Neural-network predictions for possibly hypothetical materials (not simulated directly).

Bi$_{0.45}$Te$_{0.42}$In$_{0.13}$ glass by ML-r2SCAN with HSE06's shift (remark: a learned potential made the glass; this method failed a lab check) → predicted optical band gap (Tauc) 0.59 eV
In$_3$Ga$_2$Co$_3$Cu$_{16}$Pt$_3$ (space group Pmm2) by ML-r²SCAN → ΔH$_f$ -0.08 eV per atom